Source of all values: a machine-learned model estimating the named method's output, not calculations or measurements. Some random noise has been added.

Next is an interstitial Pt atom located at the Ge(110)/Hf3Ge2 boundary (remark: an idealized interface), where ML-predicted r2SCAN puts the segregation energy per atom (most stable interface position minus a position inside the semiconductor) at about -2.10 eV.
According to ML-predicted r2SCAN, the dopant segregation energy (best interface site relative to the semiconductor interior, negative if the interface is preferred) for interstitial Zn at the interface of Si(001) with an overlayer of amorphous Zr0.9Al0.1O1.95 (remark: an idealized interface; a learned potential made the glass) equals about -0.93 eV.
ML-predicted r2SCAN predicts the solute segregation energy (energy with the dopant at its preferred interface site less that with it in the semiconductor) for Hf at an interstitial site at the boundary between Si(110) and a film of Er3Si5 (AlB2 type with ordered vacancies) (remark: an idealized interface) to be -2.5 eV.
The table lists the ML-predicted r2SCAN interface segregation energy (lowest-energy interface site minus semiconductor bulk site) for interstitial Mn at the Si(110) face beneath a layer of YGe (CrB type) (remark: an idealized interface) as -2.70 eV.
